Estimated by a model fitted to DFT

Crystal  Functional  Remark  Work of separation [J/m²]
R-3c Ti2O3(11-20) on P4/mmm MnPt(101)  ML-estimated r²SCAN+rVV10  -  2.31
cubic HgPo(110) on top of orthorhombic BaAg2(011)  ML-estimated r²SCAN+rVV10  -  1.6
orthorhombic CaAg(001) on top of cubic BAs(110)  ML-estimated r²SCAN+rVV10  this method failed a lab check: work of separation  1.6
cubic Ge(111) on top of tetragonal Sr4P2O(110)  ML-estimated r²SCAN+rVV10  -  1.11
rhombohedral LaCuO3(11-20) on top of orthorhombic Y3TaO7(100)  ML-estimated r²SCAN+rVV10  this method failed a lab check: work of separation  1.28
hexagonal Mo2GaC(10-12) on top of tetragonal HfSiO4(110)  ML-estimated r²SCAN+rVV10  this method failed a lab check: work of separation  1.02
tetragonal Pa(101) on top of monoclinic MoO2(100)  ML-estimated r²SCAN+rVV10  -  3.64
Ca(001) on BaO(110) (rock salt structure)  ML-estimated r²SCAN+rVV10  this method failed a lab check: a work of adhesion's change between two substrates  1.02